{"formula": "CsLi2(OH)3", "sg": "Cmcm", "xc": "ML-PBE0", "remark": "without LO-TO splitting", "maximum zone-center phonon frequency (no LO-TO splitting) [cm⁻¹]": 3773}
{"formula": "thallium in tantalum at 600 K", "xc": "ML-r2SCAN", "intergranular segregation free energy [eV]": -0.53}
{"formula": "a-SiO2/a-HfO2 (oxide layer: 50% La + 50% Sn)", "xc": "ML-r2SCAN", "remark": "a learned potential made the glass; this method failed a lab check; the HfO2 is largely crystalline", "threshold voltage shift ΔVth [V]": -0.366}
{"formula": "Zn2GeSO6", "sg": "P4", "xc": "ML-r2SCAN", "remark": "without LO-TO splitting", "maximum zone-center phonon frequency (no LO-TO splitting) [cm⁻¹]": 1064}
{"formula": "ZrNb2B2Pt4Rh5", "sg": "R3m", "case": "(10-10) surface", "xc": "ML-r2SCAN", "γ_surf [J/m²]": 2.24}
{"formula": "Sc8GaAl2", "sg": "C2/m", "xc": "ML-r2SCAN, quasi-harmonic to first order", "direction-averaged linear expansion coefficient αL(300 K) computed with the r2SCAN functional [ppm/°C]": 11.1}
{"formula": "BaNiSi4O10", "sg": "P4/ncc", "xc": "ML-r2SCAN+U and HSE06", "low-frequency dielectric constant": 6.25}
{"formula": "orthorhombic Sc2Mo3O12", "case": "(010) surface, from the bulk band edges", "xc": "ML-HSE06", "ionization potential (IP) [eV]": 10.77}
{"formula": "F-43m BeSe(110) on I-4 ZnGa2Te4(100)", "xc": "ML-r2SCAN+rVV10 with HSE06 band edges", "hole barrier from BeSe into ZnGa2Te4 [eV]": -0.54}
{"formula": "Ca4AuGa3", "sg": "Pmm2", "xc": "ML-r2SCAN", "unscreened plasma frequency [eV]": 3.62}
{"formula": "W17FeSi36", "sg": "P4/mmm", "xc": "ML-r2SCAN", "unscreened plasma frequency [eV]": 2.39}
{"formula": "BaGeTeO6", "sg": "P-6c2", "case": "H at the Te position (HTe)", "xc": "ML-HSE06", "remark": "further charges may be stable", "trap level Et − Ev (0/1+) [eV]": 1.95}